Estimated by a model fitted to DFT

- β-Ga2O3, Ca on Ga's site next to interstitial Be: estimated HSE06 reaction energy gain for Ca_Ga(0) + Be_i(+2) → Ca_Ga–Be_i(+2) 0.54 eV